Estimates, from a fitted model

For each compound: ML-estimated thermal conductivity [W/mK]; ML-estimated enthalpy of formation [eV/atom]; ML-estimated Debye temperature [kelvins]; ML-estimated highest zone-centre phonon frequency [cm-1]
ScBS3: 5.4 -1.33 379 902
PrY3O6: 4.13 -3.88 446 606
BeAl1.99Cr0.01O4: 31.2 -3.43 1050 894
KYTe2O8 (C2/c): 2.91 -1.95 361 818
Lu2Eu2Yb2Ge6O21: 3.67 -2.84 400 908
SiAg2Se3: 0.216 -0.34 178 457
BeAl1.97Cr0.03O4: 26.8 -3.41 1039 901
HgIn2Se0.2Te3.8: 0.84 -0.36 153 185
Sc6Ru0.3Al0.7Te2: 2.09 -0.83 307 301
HfGa1.6H0.4: 14.6 -0.50 307 669
CuCo0.47Sn1.53S4: 1.00 -0.53 287 359
BeSnP2: 19.3 -0.28 441 592
Fe3Rb2S4: 2.01 -0.94 228 405
NiPd1.25Sb0.7Bi0.3: 16.3 -0.33 239 227
ScSe3Tb: 1.24 -2.01 254 255
Mn2Eu4As5 (P-3m1): 1.94 -1.11 233 227
MgAs: 2.34 -0.59 323 302
EuBe3Ag4Ge3As8: 1.39 -0.27 250 478
K3AgTe2: 1.09 -0.97 142 172
Cs0.62Rb0.38Cl: 0.79 -2.28 161 130
NbAg3Se4: 0.99 -0.45 159 289
Eu2K: 1.48 -0.01 110 111
Sr0.029Ir0.551Eu0.36Se2: 2.70 -0.81 193 248
NaCs2Br3: 0.56 -2.02 146 132